Machine-learned estimates follow: all values approximate what the named method would give, and none is a calculation or measurement. Some random noise has been added.

As for the 1NN complex of H substituting for S with an added Sc atom on top of the layer in monolayer WS2, the binding energy (cost of moving the two defects far apart, all species neutral) with surrogate HSE06 comes out at 3.05 eV.
Surrogate HSE06 puts the pair binding energy for Sc on the W sublattice directly beside an added Sc atom on top of the layer in monolayer WSe2 (remark: all defects neutral) at 2.8 eV.
Modelling one Zn atom in place of a host Ga atom and the Na interstitial in adjacent positions in the GaSb lattice with surrogate HSE06, one finds that the defect-pair binding energy (all species neutral, positive for attraction) is 1.28 eV.
Entry for the Ru interstitial and the Al interstitial on neighbouring sites in zircon, ZrSiO4 (remark: all defects neutral): surrogate HSE06 pairwise binding energy = about -0.47 eV.
For the neutral binding energy (referenced to the two isolated neutral defects, positive if pairing is favoured) of a pair of adjacent defects in InGaZnO4 comprising the Be_Ga substitutional defect and Sc on the In sublattice, surrogate HSE06 yields 0.5 eV.
Next is the first-neighbour pair formed by the P_Sr substitutional defect and the O monovacancy in SrTiO3 (I4/mcm), where surrogate HSE06 puts the pair stabilization energy (energy saved by combining two neutral defects into a neutral complex) at 0.4 eV.
For a single Zr interstitial and P at a site normally held by Te in adjacent positions in the CdTe lattice, the association energy (energy released on pairing, with all species neutral) expected from surrogate HSE06 is 2.3 eV.
Surrogate HSE06 | one Cu atom in an interstitial position with the Te-on-As substitution as its nearest neighbour in In0.5Ga0.5As, with In and Ga in alternate (001) planes (the real alloy is mostly random) | pair stabilization energy (energy saved by combining two neutral defects into a neutral complex) | 0.0 eV
Surrogate HSE06 neutral-state binding energy for H substituting for As and Si occupying one In site side by side in In0.5Ga0.5As, with In and Ga in alternate (001) planes (the real alloy is mostly random): 0.30 eV.
The surrogate HSE06 result for the neutral complex binding energy of GaN with one P atom in place of a host Ga atom sitting right next to the Sb_N substitutional defect is about 0.7 eV.
Checked the surrogate HSE06 pair dissociation energy (energy needed to split the neutral pair into isolated neutral defects) for monolayer MoS2 with an extra Cl atom on the monolayer sitting right next to substitutional C on the Mo site and got 1.66 eV.
If you need the neutral-pair binding energy for the nearest-neighbour configuration of an added Li atom on top of the layer and an extra Na atom on the monolayer in monolayer WS2, surrogate HSE06 gives 1.1 eV.
Using surrogate HSE06, we find that the pairwise binding energy for Sr on the Cu sublattice directly beside a single Sb atom replacing Cu in Cu2O (remark: all defects neutral) is about 1.2 eV.
